{"compound": "sodium chromium hydride Na3Cr2H9", "space_group": "P-3m1, No. 164", "method": "ML-r2SCAN meta-GGA", "hole effective mass m_p* [m_0]": 34}
{"compound": "C8H20N2O2Sn", "space_group": "Aea2, No. 41", "method": "ML-r2SCAN+rVV10", "hole effective mass m_p* [m_0]": 3.8}
{"compound": "MgBiBS4", "space_group": "C2/m, No. 12", "method": "ML-r2SCAN+rVV10", "hole effective mass m_p* [m_0]": 0.91}
{"compound": "RbSi3P3", "space_group": "Pnma, No. 62", "method": "ML-r2SCAN+rVV10", "hole effective mass m_p* [m_0]": 1.18}
{"compound": "potassium germanide", "space_group": "I41/acd, No. 142", "method": "ML-r2SCAN meta-GGA", "hole effective mass m_p* [m_0]": 1.13}
{"compound": "C8H10CdCl2N4", "space_group": "P21/c", "method": "ML-r2SCAN+rVV10", "hole effective mass m_p* [m_0]": 4.5}
{"compound": "Cs2PbCdF6", "space_group": "Fm-3m", "method": "ML-r2SCAN meta-GGA", "hole effective mass m_p* [m_0]": 0.90}
{"compound": "C5H5Br2N", "space_group": "Pca21, No. 29", "method": "ML-r2SCAN meta-GGA", "hole effective mass m_p* [m_0]": 4.6}